These calculated values have been blurred a little, so none is exact.

The entry for LaScO3/PbHf0.5Ge0.5O3 on LaScO3(001) (remark: this method failed a lab check: barrier for electrons) records the approximate dielectric-dependent hybrid + spin-orbit coupling conduction band offset (PbHf0.5Ge0.5O3 relative to LaScO3) as -2.18 eV.
Note on a vacancy–zinc defect pair (VIn–ZnIn) in bixbyite In2O3 (Ia-3, cubic): metastable (2-/3-) level's depth below the conduction band minimum with approximate hybrid DFT (HSE06) is about 0.41 eV.
Evaluating the metastable (1+/0) level relative to the valence band maximum for a zirconium–hafnium defect pair (ZrLa–HfLa) in hexagonal La2O3 (P-3m1, trigonal) with approximate PBE0 gives about 5.35 eV.
As for N replacing Ge or Si at the interface between Ge and the Si(110) substrate (incorporated dose: 1.59x10^14 at/cm2) (remark: another sort of site lies lower), the E_rel (substitutional, Si atomic layer 2, main interface site = 0) with approximate hybrid DFT (HSE06) comes out at about 0.08 eV.
If approximate DFT (r2SCAN) is used for Hf_i migration in θ-Al2O3 (C2/m, monoclinic, charge state +2) (remark: r2SCAN's barrier changed by +0.30 eV from the smaller supercell to the larger, so it may not be converged in the cell's size), the resulting upper bound on the 3D migration barrier is about 2.85 eV.
Checked the approximate r²SCAN+rVV10 with HSE06 band edges p-type barrier height for InSe monolayer on an Al(100) electrode (remark: this method failed a lab check: a barrier's change between two contacts, against spectra) and got about 2.00 eV.
We report the approximate r²SCAN+rVV10 with HSE06 band edges conduction band offset (Y2GeO5 relative to Rb2P3) for orthorhombic Rb2P3(111) with a monoclinic Y2GeO5(110) overlayer as about 2.2 eV.
Within the approximate r²SCAN+rVV10 with HSE06 band edges approximation, the p-type barrier height for the cubic Au(110)/orthorhombic Bi2S3(100) interface (remark: this method failed a lab check: a barrier's change between two metals on one substrate) takes the value about 1.29 eV.
Turning to tetragonal CuAlS2(110) with an orthorhombic ScAlO3(001) overlayer, the approximate r²SCAN+rVV10 with HSE06 band edges valence band offset (ScAlO3 relative to CuAlS2) amounts to -2.09 eV.
